Machine-learning estimates, not calculations

{"formula": "sapphire (Al2O3)", "case": "Na(i)-Ag(Al) associate", "xc": "ML-predicted HSE06", "remark": "shallow levels aren't counted", "charge-state transition level (1+/0) referenced to the VBM [eV]": 0.95}
{"formula": "CSi", "sg": "No. 186", "case": "Si-vacancy-assisted migration of Si-site Co, 4H, 2+ charge state", "xc": "ML-r2SCAN", "migration barrier [eV]": 4.51}
{"formula": "HfO2", "sg": "P21/c", "case": "Ti migration by the interstitial mechanism, monoclinic, charge 0", "xc": "ML-HSE06", "migration barrier [eV]": 2.61}